Approximate values from a learned model (not calculations).

We ran ML-r2SCAN+U on Mg2 Mo1 Ni1 O6 (P2_1/c) (at T = 300 K) and found that its tunnelling percent of conductivity is 17.

We ran ML-r2SCAN meta-GGA on Ag1 Li2 Nb1 S4 (P-42m) (at T = 300 K) and found that its tunnelling percent of conductivity is 5.

When C13H13NO6 (P-1) (at 300 K) is calculated with ML-r2SCAN meta-GGA, the tunnelling percent of conductivity is 23.

We ran ML-r2SCAN meta-GGA on Au1 Fe1 O2 (P6_3/mmc) (at T = 300 K) and found that its tunnelling percent of conductivity is 1.

When Ac2(CN2)S2 (C2/m) (at 300 K) is calculated with ML-r2SCAN meta-GGA, the tunnelling percent of conductivity is 1.

We ran ML-r2SCAN meta-GGA on Al1 Ce3 Mn1 S7 (P6_3) (at T = 300 K) and found that its tunnelling percent of conductivity is 14.

When Al1 Cs1 Ge1 O4 (Pna2_1) (at T = 300 K) is calculated with ML-r2SCAN meta-GGA, the tunnelling percent of conductivity is 28.

We ran ML-r2SCAN meta-GGA on Ce2Pr2O7 (P-1) (at 300 K) and found that its tunnelling percent of conductivity is 14.

We ran ML-r2SCAN+rVV10 on Ba2 O1 S1 (Pmn2_1) (at T = 300 K) and found that its tunnelling percent of conductivity is 8.

We ran ML-r2SCAN+rVV10 on Cu1 K2 Li2 Pa3 Rb1 Te9 (P2_1/c) (at T = 300 K) and found that its tunnelling percent of conductivity is 18.

We ran ML-r2SCAN meta-GGA on Ac1 Co2 I1 O6 (C2/c) (at T = 300 K) and found that its tunnelling percent of conductivity is 7.

We ran ML-r2SCAN meta-GGA on CaTe2O5 (P21/c) (at 300 K) and found that its tunnelling percent of conductivity is 29.

When Ag1 O6 Os1 Pr2 (P2_1/c) (at T = 300 K) is calculated with ML-r2SCAN meta-GGA, the tunnelling percent of conductivity is 20.

We ran ML-r2SCAN+rVV10 on Al1 Bi1 Nb4 O15 Ra2 (C222_1) (at T = 300 K) and found that its tunnelling percent of conductivity is 43.

When Mo1 O6 Sr3 (P2_1/c) (at T = 300 K) is calculated with ML-r2SCAN meta-GGA, the tunnelling percent of conductivity is 34.

When In2 Li9 N5 (P-1) (at T = 300 K) is calculated with ML-r2SCAN meta-GGA, the tunnelling percent of conductivity is 24.